All results below come from a machine-learned surrogate that estimates what the named method would give; none is a calculation or measurement. Some random noise has been added.

Density functional theory with ML-estimated HSE06 puts the pairing energy (isolated neutral defects minus neutral pair, positive if bound) for the Na_i defect and substitutional Ru in adjacent positions in the Ge lattice at about 1.32 eV.
For the nearest-neighbour configuration of one Cu atom in an interstitial position and vanadium at an interstitial site in Ge (Fd-3m) (remark: all defects neutral), the ML-estimated HSE06 defect-pair binding energy is 0.4 eV.
Note that the ML-estimated HSE06 defect-pair binding energy (all species neutral, positive for attraction) for one Br atom in place of a host O atom and substitutional As on the La site in adjacent positions in the La2O3 (P-3m1) lattice is about -0.6 eV.
According to ML-estimated r2SCAN, the bulk-to-interface transfer energy (dopant energy at the best interface site minus that in the semiconductor) for In on the Ge sublattice at the Ge(111) face beneath a layer of Bi (remark: an idealized interface) equals about -0.3 eV.
For the pairing energy (isolated neutral defects minus neutral pair, positive if bound) of the H_i defect in the first coordination shell of P at a site normally held by N in cubic BN, ML-estimated HSE06 yields 1.06 eV.
